Output of a DFT surrogate for real and hypothetical materials (not simulated directly).

Ba3Ti3Zn4Ge5O24 [P-1], 300 K by ML-r2SCAN -> lattice thermal conductivity without isotope scattering 2.3 W/m·K
ordered Ti0.875Hf0.125C [Fm-3m], neutral V_Hf center, in the hafnium-rich limit by ML-r2SCAN -> defect formation energy 7.9 eV